Learned estimates of DFT results for materials that may not exist (not first-principles results)

According to ML-DFT (r2SCAN), the Li–Cd antisite pair in wurtz-stannite CdLi$_{2}$GeS$_{4}$ (charge: 0) has an E$_{f}$ (close antisite pair) of 0.5 eV.

According to ML-r2SCAN+U, Fe and Mg on each other's sites in MgFe2(PO4)2 (P1) (charge: 0) has an E$_{f}$ (close antisite pair) of -0.1 eV.

At the ML-DFT (r2SCAN) level, the Rh–Cu antisite pair in RhAg$_{5}$Cu$_{3}$Mg$_{4}$ (#139) (charge: 0) shows an E$_{f}$ (close antisite pair) of 0.1 eV.

According to ML-DFT (r2SCAN), the Sr–Zn antisite pair in ZnSrAsF (#129) (charge: 0) has an E$_{f}$ (close antisite pair) of 5.4 eV.

At the ML-r2SCAN+U level, the V–Ni antisite pair in V$_{2}$NiO$_{6}$ (#60) (charge: 0) shows an E$_{f}$ (close antisite pair) of 1.8 eV.

At the ML-DFT (r2SCAN) level, the Ru–In antisite pair in ordered YIn$_{0.75}$Ga$_{0.25}$Ru$_{2}$ (#38) (charge: 0) shows an E$_{f}$ (close antisite pair) of 0.8 eV.

At the ML-DFT (r2SCAN) level, the Rh–La antisite pair in RhNi$_{2}$La$_{2}$ (#71) (charge: 0) shows an E$_{f}$ (close antisite pair) of 3.0 eV.

According to ML-DFT (r2SCAN), the Sr–Se antisite pair in PbSrSeO$_{5}$ (#61) (charge: 0) has an E$_{f}$ (close antisite pair) of 4.8 eV.